According to ML-r2SCAN+rVV10, the GePt4SnZn2(111) surface in #123 has an electron work function of 4.73 eV.
At the ML-r²SCAN level, ScSi66Ta6 in #218 shows a formation energy per atom of 0.04 eV atom⁻¹.